Surrogate-model predictions for real and hypothetical materials (not first-principles results).

ML-r²SCAN run on ReSi on amorphous Al2O3 with 7 O/nm² between them (remark: a learned potential made the glass; this method failed a lab check) finished: Φ_m,eff = 4.7 eV
ML-r²SCAN run on largely disordered Mo3Ca on a-HfO2 (remark: a learned potential made the glass; this method failed a lab check) finished: Φ_m,eff = 3.5 eV
ML-r²SCAN run on crystalline Ti3Zn on amorphous ZrO2 with 4.5 O/nm² between them (remark: a learned potential made the glass; this method failed a lab check) finished: Φ_m,eff = 3.6 eV
ML-r²SCAN run on LaIr on amorphous Al2O3 with 7 O/nm² between them (remark: a learned potential made the glass; this method failed a lab check) finished: Φ_m,eff = 3.7 eV